Throughout this document, values are a machine-learned model's estimates of what the named functional would produce, not calculations or measurements. Some random noise has been added.

Modelling silicon containing an interstitial Zr atom attached to the vacancy-centred P2V cluster (remark: all defects neutral) with surrogate HSE06, one finds that the binding energy of the added interstitial is 3.0 eV.
Result for an extra S atom between lattice sites at the interface of Ge(111) with an overlayer of Y3Si5 (AlB2 type with ordered vacancies) (remark: an idealized interface), surrogate r2SCAN level, interfacial dopant segregation energy: -2.8 eV.
For Zn(0001)/MoSi2(110) (molybdenum disilicide structure) with 1.4e15 Ti atoms per square centimetre between film and substrate (remark: not checked against measurements), the relaxed separation work at the surrogate r2SCAN level of theory is about 2.87 J/m².
Question: For Sr(111) in contact with ζ-Fe2N-type V2C(111) across an interface containing a sheet density of 1.3e15 Si atoms per cm² (remark: not checked against measurements), what is the relaxed separation work (lower of the values for leaving the impurity on the film or on the substrate) in surrogate r2SCAN? Answer: 1.8 J/m².
For substitutional Al on the Ge site directly beside the Al_Ge substitutional defect in germanium, the defect-pair binding energy (all species neutral, positive for attraction) expected from surrogate HSE06 is 0.01 eV.
Surrogate r2SCAN puts the interfacial segregation energy for the amorphous Mg0.8Al0.2O1.1/Si(001) interface with the Zn interstitial (remark: an idealized interface; a learned potential made the glass) at about -0.2 eV.
[surrogate r2SCAN+rVV10] The work of separation (relaxed, with the impurity staying on whichever surface gives the lower energy) for Au(111)/B-ended TiB2(0001) (aluminium diboride structure) with a sheet density of 9.0e14 H atoms per cm² between film and substrate (remark: this method has passed no lab check, and failed one on pairs that react) is 0.9 J/m².
The surrogate HSE06 data give the association energy (energy released on pairing, with all species neutral) for an empty O lattice site in CeO2 (Fm-3m) after capturing an extra Sc atom between lattice sites as 1.3 eV.
Applied to interstitial Pd at the boundary between Si(111) and a film of W (remark: an idealized interface), surrogate r2SCAN gives the energy of segregation (dopant at the optimal interface site minus dopant in the semiconductor) as about -1.59 eV.
At the surrogate r2SCAN+rVV10 level, the interfacial work of separation (both surfaces relaxed, impurity retained by the one that binds it more strongly) for the Cu(111)/LiF(110) (rock salt structure) stack with 6.3e14 O atoms per square centimetre between the layers (remark: this method failed a lab check: a work of adhesion's change between two substrates) is 0.5 J/m².
